# A fitted model's guesses

formula	theory	remark	result
InAs/GaAsSb (Sb content 6.25%) heterojunction, strained to MgS (001)	ML-HSE06+SOC	this method failed a lab check	band offset VBM(InAs) − VBM(GaAs$_{0.9375}$Sb$_{0.0625}$) 0.24 eV
AlGaAs (Al content 18.75%)/InGaP (In content 43.75%) heterojunction, strained to In$_{0.0625}$Ga$_{0.9375}$As (001)	ML-HSE06+SOC	this method failed a lab check	band offset VBM(Al$_{0.1875}$Ga$_{0.8125}$As) − VBM(In$_{0.4375}$Ga$_{0.5625}$P) 0.34 eV
InAlP (In content 31.25%)/InAlAs (In content 87.5%) heterojunction, strained to InP (001)	ML-HSE06+SOC	this method failed a lab check	band offset VBM(In$_{0.3125}$Al$_{0.6875}$P) − VBM(In$_{0.875}$Al$_{0.125}$As) -0.57 eV
AlSb/HgZnTe (Hg content 6.25%) heterojunction, strained to GaSb (001)	ML-HSE06+SOC	this method failed a lab check	band offset VBM(AlSb) − VBM(Hg$_{0.0625}$Zn$_{0.9375}$Te) 0.30 eV
AlAsP (P content 31.25%)/GaP heterojunction, strained to GaAs (001)	ML-HSE06+SOC	this method failed a lab check	band offset VBM(AlAs$_{0.6875}$P$_{0.3125}$) − VBM(GaP) -0.39 eV
GaPSb (Sb content 31.25%)/Al$_{0.25}$Ga$_{0.75}$As$_{0.5625}$P$_{0.4375}$ heterojunction, strained to Si (110)	ML-HSE06+SOC	this method failed a lab check	band offset VBM(GaP$_{0.6875}$Sb$_{0.3125}$) − VBM(Al$_{0.25}$Ga$_{0.75}$As$_{0.5625}$P$_{0.4375}$) 0.64 eV
GaAsSb (Sb content 87.5%)/InGaAs (In content 50%) heterojunction, strained to In$_{0.75}$Al$_{0.25}$As (001)	ML-HSE06+SOC	this method failed a lab check	band offset VBM(GaAs$_{0.125}$Sb$_{0.875}$) − VBM(In$_{0.5}$Ga$_{0.5}$As) 0.54 eV
InGaP (In content 62.5%)/GaSbP (P content 18.75%) heterojunction, strained to GaAs (001)	ML-HSE06+SOC	this method failed a lab check	band offset VBM(In$_{0.625}$Ga$_{0.375}$P) − VBM(GaSb$_{0.8125}$P$_{0.1875}$) -1.24 eV